Surrogate-model predictions

At the ML-estimated r2SCAN+rVV10 level, a Pd$_{3}$Sn(110) [Pm$\bar{3}$m]/Ni$_{3}$Se$_{2}$(10$\bar{1}$1) [R32] stack shows a W$_{sep}$ of 1.9 J m-2.
According to ML-estimated r2SCAN+rVV10, P-421m BaSe3(100) on P63mc CdSe(10-10) has a W$_{sep}$ of 0.7 J m-2.
At the ML-estimated r2SCAN+rVV10 level, an YGe$_{3}$(001) [Cmcm]/Ac$_{2}$O$_{3}$(0001) [P$\bar{3}$m1] stack (remark: this method failed a lab check: work of separation) shows a W$_{sep}$ of 1.5 J m-2.
According to ML-estimated r2SCAN+rVV10, Fm-3m HfB12(111) on Pnma YAlO3(110) (remark: this method failed a lab check: work of separation) has a W$_{sep}$ of 2.2 J m-2.